ML estimates for materials that may not exist.

* a-HfO2 with a crystalline Mo3Ti metal gate: ML-DFT (r2SCAN) (remark: a learned potential made the glass) rigid work of separation 2.92 J/m²
* Bi2U2S3 [R-3m]: ML-r²SCAN+rVV10 (remark: without LO-TO splitting) top zone-centre optical mode 295 cm⁻¹
* Pnma GeSe(100) with a P-3m1 Co2AlSi2(0001) overlayer: ML-r²SCAN+rVV10 with HSE06 band edges (remark: this method failed a lab check) electron Schottky barrier 0.64 eV
* KFeO2 [R-3m], (01-15) surface, from the bulk band edges: ML-DFT (r2SCAN) ionization energy 3.56 eV
* amorphous Si0.74Ga0.26O1.117N0.502: ML-r²SCAN+rVV10 (remark: a learned potential made the glass) mass density (ρ) 3.11 g/cm³
* hexagonal yttrium chloride [P63/m, No. 176], Zr at the Y position: ML-r²SCAN+rVV10 with HSE06 band edges (remark: further charges may be stable) (0/−) level relative to the valence band maximum 5.03 eV
* In0.1875Al0.75Ga0.0625As–In0.4375Ga0.5625As0.4375P0.5625 heterointerface grown on GaAs(110): ML-HSE06+SOC (remark: this method failed a lab check) conduction band discontinuity ΔE_c (positive if higher in the second layer) -0.15 eV
* monoclinic Rb4PuCuAsF16 [P2, No. 3]: ML-DFT (r2SCAN) shear modulus 9.1 GPa